Estimated by a model fitted to DFT

When Ccce AuSn4(010) on Fm-3m Mg2Si(110) is calculated with surrogate r²SCAN+rVV10 (remark: this method failed a lab check: work of separation), the work of separation per unit area is 1.1 J/m2. When trigonal ZrTe$_2$(0001)/trigonal MgAl$_2$C$_2$(0001) is calculated with surrogate r²SCAN+rVV10 (remark: this method failed a lab check: work of separation), the work of separation per unit area is 0.61 J/m2. When tetragonal PrOI(001)/cubic BeSe(100) is calculated with surrogate r²SCAN+rVV10, the work of separation per unit area is 0.2 J/m2. When Li(110) on TiSi(001) (FeB structure) is calculated with surrogate r²SCAN+rVV10 (remark: this method has passed no lab check, and failed one on pairs that react), the interface separation energy is 1.88 J/m2.